Estimated by a model fitted to DFT

ML-HSE06 run on HfO2, interstitial Sr atoms, q = +2, polar orthorhombic finished: migration enthalpy = 2 eV
ML-estimated r2SCAN run on GaN in P63mc, migration of interstitial titanium, wurtzite, charge +1 finished: energy barrier for diffusion (excluding formation) = 1.84 eV
ML-predicted HSE06 run on w-AlN, nearest-neighbour pair of one Ti atom in place of a host Al atom and P substituting for N (remark: shallow levels aren't counted) finished: ε(+1/0) referenced to the valence band edge = 3.52 eV
surrogate HSE06 run on CuAu-type InGaAs2, 1NN complex of Cl substituting for As with Ag substituting for Ga, an ordered alloy finished: binding energy with pair and constituents neutral = 2.44 eV
ML-predicted HSE06 run on 4H-SiC, Be interstitial and an interstitial Ni atom on neighbouring sites (remark: shallow levels aren't counted) finished: transition level above valence band (+2/+1) = 1.77 eV
surrogate HSE06 run on monoclinic ZrO2, Fe_Zr-Mg_Zr complex finished: energy lowering upon pairing, Fe_Zr(-1) + Mg_Zr(-2) → Fe_Zr–Mg_Zr(-3) = -0.24 eV
ML-estimated HSE06 run on silicon, nearest-neighbour pair of Pd at a site normally held by Si and substitutional Pt on the Si site (remark: shallow levels aren't counted) finished: transition level above valence band (0/-1) = 0.83 eV
ML-predicted r²SCAN run on Ga₂O₃ in C2/m, diffusion of interstitial vanadium, β-phase, doubly positive finished: migration barrier = 0.95 eV
surrogate r2SCAN run on SiGe in F-43m, Cr interstitial in the -1 charge state, ordered zinc-blende finished: hopping barrier for long-range diffusion = 0.76 eV
ML-HSE06 run on α-Al2O3, F_O-Cu_i complex finished: energy gain upon F_O(+1) + Cu_i(+2) → F_O–Cu_i(+3) = -0.74 eV
surrogate HSE06 run on rutile (TiO2), single Nb atom replacing Ti directly beside a single Be atom replacing Ti finished: pair binding energy at total charge +2 = 0.14 eV
ML-HSE06 run on zinc-blende InP, P in place of one In atom beside As substituting for In finished: Fermi-level-dependent binding energy at the conduction band's bottom = 0.57 eV